crystal, space group, case, method, remark, result
a-Si0.7Mg0.3O0.68N0.68, -, -, ML-r2SCAN+rVV10, a learned potential made the glass, formation energy E_f -1.99 eV per atom
"Pd3Al deposited on amorphous HfSiO4, interfacial oxygen 4.5 nm⁻²", -, -, ML-r2SCAN meta-GGA, a learned potential made the glass, ideal work of separation with unrelaxed surfaces 2.11 J/m²
tetragonal CuCaO2, P4/mmm, "Ca–Cu antisite pair, charge: 0", ML-r2SCAN meta-GGA, -, formation energy of a close antisite pair 2.85 eV
monoclinic Sc6CO2N2, C2/m, -, ML-r2SCAN meta-GGA, -, plasma energy ħω_p 3.32 eV
amorphous As73La11Ti11Al5 oxynitride with 18% N, -, -, ML-r2SCAN meta-GGA, a learned potential made the glass, predicted electronic band gap taking tail states into account 2.35 eV
triclinic AuLaSe2, P-1, -, ML-r2SCAN+rVV10, -, bulk modulus 45.9 GPa
tetragonal Pd6AgTa2YO12, I-4, "neutral oxygen vacancy (VO), O-rich", ML-r2SCAN meta-GGA, -, E_f 2.92 eV
cubic AuLiGe, F-43m, -, ML-r2SCAN meta-GGA, -, resistivity ρ at 300 K 18.5 uOhm cm
BaHf0.25Ge0.75O3/YGa0.25Lu0.75O3 on YGa0.25Lu0.75O3(001), -, -, an ML model of a dielectric-dependent hybrid with spin–orbit coupling, this method failed a lab check, VBM of the first layer relative to the second layer -0.50 eV
YMgMnHgO8, R-3, -, ML-r2SCAN meta-GGA, without LO-TO splitting, top zone-centre optical mode 787 cm-1
Sn(100)/Li2SiO3(100) interface, -, -, ML-r2SCAN+rVV10 with HSE06 band edges, -, electron barrier height 3.72 eV
InxGa1−xP (x = 0.9375)/InAs1−xPx (x = 0.9375) interface grown on GaSb(001), -, -, ML-HSE06 with spin–orbit coupling, this method failed a lab check, CBM of the second layer relative to the first layer -0.01 eV
ZnIn2Te4(100) [I-4]/Si(100) [Fd-3m] heterojunction, -, -, ML-r2SCAN+rVV10 with HSE06 band edges, -, VBM of the film relative to the substrate -0.05 eV
Ti2Sn3O10, P42/mnm, -, ML-r2SCAN meta-GGA, -, predicted energy band gap 2.40 eV
SrxCa1−xTiO3 (x = 0.5)/Y0.5Bi0.5Al0.25Sc0.75O3 interface grown on Sr0.5Ca0.5Zr0.75Ti0.25O3(001), -, -, an ML model of a dielectric-dependent hybrid with spin–orbit coupling, this method failed a lab check, VBM of the first layer relative to the second layer -0.69 eV
Na2NbTe3, C2/m, "(401) surface, from the bulk band edges", ML-HSE06 hybrid DFT, -, IP 4.64 eV